Ba4Sn23 [C2/m, monoclinic] by ML-HSE06 -> predicted electronic band gap 0.0 eV
HfCu2Si3S2O14 [P1, triclinic] by ML-DD-r²SCANH with spin-orbit coupling -> predicted electronic band gap 5.2 eV
Sb3PO6 [P213, cubic] by ML-HSE06 -> predicted electronic band gap 4.6 eV
RbTlIn2Br4 [P2/m] by ML-HSE06 -> predicted electronic band gap 2.4 eV
Na4TaNb3O12 [R3, rhombohedral] by ML-G0W0 with spin-orbit coupling -> predicted electronic band gap 5.0 eV
LiPbPS3 [P21/c, monoclinic] by ML-HSE06 -> predicted electronic band gap 2.7 eV
CaNaSF [Pcca] by ML-HSE06 -> predicted electronic band gap 4.3 eV
In5Mo3Au2Se6S2 [Cm, monoclinic] by ML-HSE06 -> predicted electronic band gap 0.0 eV
HgGa2Se4 [I-4, tetragonal] by ML-HSE06 -> predicted electronic band gap 1.9 eV
Ca3Mg2Te4 [R-3m, rhombohedral] by ML-HSE06 -> predicted electronic band gap 0.6 eV
BaSr4MgGeTe4 [P4/nmm, tetragonal] by ML-HSE06 -> predicted electronic band gap 0.3 eV
Hf7TiO16 [Imma, orthorhombic] by ML-HSE06 -> predicted electronic band gap 4.4 eV